Neural-network predictions for known or invented materials:

CaVF7 [P21/m] by ML-r²SCAN => effective mass of holes 7 m_e
MgIn2O4 [No. 62] by ML-r²SCAN => effective mass of holes 2.9 m_e
AgRbAl2Te4 [No. 82], 300 K by ML-r2SCAN+rVV10 => monoisotopic lattice thermal conductivity 0.6 W m-1 K-1
(10-13)-oriented ZrPdPb surface [No. 194] by ML-r²SCAN => E_vac − EF 3.9 eV
C12H16GaNO5W [No. 2] by ML-r2SCAN+rVV10 => estimated energy gap 3.3 eV
F-43m BeSe(110) on Fm-3m SrSe(100) by ML-r2SCAN+rVV10 with HSE06 band edges => Ev(film) - Ev(substrate) -0.7 eV
HfPd3/BeTe(110) by ML-r²SCAN => specific interface energy γi 1.2 J m-2
a-Sb36Al14Ge44As6 by ML-r2SCAN+D3 (remark: a learned potential made the glass) => energy of formation -0.2 eV atom⁻¹